Rough figures, taken from calculations and perturbed at random.

With exchange and correlation described by approximate r²SCAN, the barrier to long-range migration in three dimensions for diffusion of interstitial vanadium in bixbyite yttrium(III) oxide (q=+2, unpaired electrons: 3) is 2.18 eV.
Approximate r²SCAN | Ni migration by the interstitial mechanism in CaF2 (Fm-3m, fluorite-type, charge 0) | barrier to long-range migration in three dimensions | 0.77 eV
Modelling diffusion of interstitial P in zircon-type ZrSiO4 (q=-1) with approximate HSE06, one finds that the migration energy barrier along the [0 0 1] direction is about 0.6 eV.
Q: What is the approximate HSE06 barrier to long-range migration in three dimensions for Ta migration by the interstitial mechanism in ZnS (F-43m, zinc-blende, charge +2, unpaired electrons: 3) (remark: If the spin changes on the way, to 1 unpaired electrons, the barrier in r2SCAN could be as low as 1.21 eV; If the spin changes on the way, to 1 unpaired electrons, the barrier in HSE06 could be as low as 1.48 eV)? A: about 1.13 eV.
Applied to Ga migration by the vacancy mechanism in ZnSe (F-43m, zinc-blende, on Zn's site, paired with a vacancy of Zn, charge -1), approximate HSE06 gives the barrier to long-range migration in three dimensions as about 1.7 eV.
The barrier to long-range migration in three dimensions that approximate HSE06 assigns to the Te–vacancy pair moving on the Si sublattice in 3C-carborundum (q=0) (remark: r2SCAN's barrier changed by +0.47 eV from the smaller supercell to the larger, so it may not be converged in the cell's size; The program warned of excitonic_instability at the lowest form or on the highest hop, so an electronic state may not be the lowest; At the highest saddle the closed shell isn't the lowest electronic state) is about 5.47 eV.
In the case of diffusion of interstitial In in rhombohedral lanthanum aluminum oxide (q=+3) (remark: The lowest form distorts the whole of the smaller supercell, so paths through it had only the larger one's lighter search), the barrier to long-range migration in three dimensions from approximate HSE06 is about 0.9 eV.
The (0 0 1) in-plane migration barrier obtained with approximate HSE06 for diffusion of interstitial Ca in ZnO (zinc monoxide) (q=+2) (remark: In r2SCAN a form with the displaced host atom further from the guest, or the host further rearranged, lies up to 0.3 eV below the lowest compact form) is 0.57 eV.
